Zn2Ag2Na2GeSiO8 (P21, no. 4)
functional: ML-HSE
estimated electronic band gap: 2.7 eV

Ca3Si8P14 (P21/c, no. 14), arsenic replacing phosphorus (As_P), in the growth that favours it most
functional: ML-r2SCAN with HSE06 band edges
remark: further charges may be stable
ΔH_f (E_F = E_VBM + E_g/2): 0.0 eV